Rough figures, taken from calculations and perturbed at random

## α-Al2O3, Ga substituting for Al next to Ge replacing an Al atom
approximate HSE06 results
location of ε(+1/-1) above the valence band edge: 5.37 eV

## HfZrO4 (space group Pc), C on O's site next to Si on Hf's site, an ordered alloy
approximate HSE06 results
ε(+2/+1) − E_V: 3.52 eV

## monoclinic HfO2, nearest-neighbour configuration of the Ti-on-Hf substitution and Li at an interstitial site
approximate HSE06 results
+2/+1 level, VBM-referenced: 0.58 eV

## wurtzite GaN (space group P63mc), Al_Ga-Mn_Ga pair
approximate HSE06 results
0/-1 thermodynamic level (from VBM): 1.65 eV

## β-Ga2O3, nearest-neighbor pair of substitutional Zn on the Ga sublattice and a Ca atom occupying a Ga site
approximate HSE06 results
ε(-1/-2) − E_V: 1.22 eV

## monoclinic ZrO2 (space group P21/c), Mg on Zr's site next to Mg on Zr's site
approximate HSE06 results
-2/-4 level, VBM-referenced: 1.79 eV